Estimates for ideal, clean interfaces

estimated r2SCAN+rVV10 gives the tetragonal AgIn₅Se₈(001)/cubic RbGeI₃(100) interface a work of separation of 0.25 J/m².